crystal; space group; system; theory; E − E_VBM of occupied surface states [eV]
RbY2AgS4; Cmcm; (010) surface; ML-DFT-r2SCAN; 0.266
(112)-oriented tetragonal GeWO4 surface; I4_1md; -; ML-r²SCAN+U; 0.278
(011)-oriented orthorhombic Cu2SiO4 surface; Pnma; -; ML-DFT-r2SCAN; 0.267
TiGeO4; I41/a; (110) surface; ML-DFT-r2SCAN; 0.396
orthorhombic SrUO4 (strontium uranate); Pbcm; (102) slab; ML-DFT-r2SCAN; 0.446
(011)-oriented orthorhombic KCu3Se2 surface; Cmce; -; ML-DFT-r2SCAN; 0.249
rhombohedral CaHPO4 (dicalcium phosphate); R-3; (11-20) slab; ML-DFT-r2SCAN; 0.502
In4AgSb3Se11; Fd-3m; (100) surface; ML-DFT-r2SCAN; 0.145
SrIn2O4; P21/c; (010) surface; ML-DFT-r2SCAN; 0.534
ZnP2; P43212; (101) surface; ML-DFT-r2SCAN; 0.438
(010)-oriented triclinic Mg3BeTe2Se2 surface; P-1; -; ML-r²SCAN+rVV10; 0.274
(111)-oriented monoclinic BaCaAlF7 surface; P2/c; -; ML-DFT-r2SCAN; 0.468
(010)-oriented orthorhombic ScNb2CuHg2O9 surface; Pbcm; -; ML-DFT-r2SCAN; 0.204
Cs2KLaF6; Fm-3m; (110) surface; ML-DFT-r2SCAN; 0.501
(110)-oriented cubic Fr2NaInF6 surface; Fm-3m; -; ML-DFT-r2SCAN; 0.84
Co2C2O5; P-1; (10-1) surface; ML-r²SCAN+U; 0.204
(10-14)-oriented rhombohedral YCrF6 surface; R-3; -; ML-r²SCAN+U; 0.67
(100)-oriented olivine-type Mg2GeSe4 surface; -; -; ML-DFT-r2SCAN; 0.288
Sr5FeCo3S11; R3; (01-12) surface; ML-r²SCAN+rVV10; 0.181
tetragonal ScPO4 (scandium phosphate); I4_1/amd; (110) slab; ML-DFT-r2SCAN; 0.272
(11-2)-oriented monoclinic NpWO5 surface; C2/c; -; ML-r²SCAN+U; 0.439
Ba2PbO4; I4/mmm; (110) surface; ML-DFT-r2SCAN; 0.210
(001)-oriented orthorhombic Lu4Bi2S9 surface; Pnma; -; ML-r²SCAN+rVV10; 0.191
Sr2BeMoO6; I4/m; (001) surface; ML-DFT-r2SCAN; 0.178